Estimated by a model fitted to DFT

According to surrogate r2SCAN+rVV10, Ag₃Sn(001) covered by tungsten mononitride (101̄0) has a work of separation of 1.06 J/m². At the surrogate r2SCAN+rVV10 level, technetium(101̄1) covered by Ru₂B₃(101̄1) shows a work of separation of 5.66 J/m². According to surrogate r2SCAN+rVV10, barium sulfide (100) covered by beryllium(0001) (remark: this method failed a lab check: work of separation) has a work of separation of 0.77 J/m². At the surrogate r2SCAN+rVV10 level, Hf₅Si₃(0001) covered by Y₂BiO₂(101) shows a work of separation of 2.25 J/m². According to surrogate r2SCAN+rVV10, iron monoboride (001) covered by CaAg(010) has a work of separation of 2 J/m². At the surrogate r2SCAN+rVV10 level, beryllium fluoride (101̄0) covered by V₃Sb(110) (remark: this method failed a lab check: work of separation) shows a work of separation of 1.3 J/m². According to surrogate r2SCAN+rVV10, Cu₂MgSiS₄(010) covered by zirconium disilicide (010) (remark: this method failed a lab check: work of separation) has a work of separation of 1.46 J/m². At the surrogate r2SCAN+rVV10 level, beryllium oxide (101̄0) covered by barium aluminate (101̄0) shows a work of separation of 1.59 J/m². At the surrogate r2SCAN+rVV10 level, Fm-3m Pd(110) on F-43m AlP(110) (remark: this method failed a lab check: work of separation) shows a work of separation of 3.43 J/m². According to surrogate r2SCAN+rVV10, P63/mmc Ru(0001) on Pm-3m TbHg(111) has a work of separation of 3.42 J/m². At the surrogate r2SCAN+rVV10 level, technetium(101̄1) covered by tantalum digermanide (101̄0) shows a work of separation of 4.39 J/m². According to surrogate r2SCAN+rVV10, calcium tungstate (101) covered by zinc oxide (101̄0) has a work of separation of 1.07 J/m². At the surrogate r2SCAN+rVV10 level, Pm-3m PrMg(100) on P63/mmc MoS2(0001) (remark: this method failed a lab check: work of separation) shows a work of separation of 1.36 J/m². According to surrogate r2SCAN+rVV10, lithium chloride (100) covered by calcium pyroniobate (110) has a work of separation of 0.54 J/m². At the surrogate r2SCAN+rVV10 level, titanium digermanide (001) covered by bcc tungsten(111) shows a work of separation of 4.08 J/m². At the surrogate r2SCAN+rVV10 level, the ZrO2-terminated barium zirconate (001)/beryllium(0001) interface (remark: this method failed a lab check: a work of adhesion's change between two substrates) shows a work of separation of 0.94 J/m².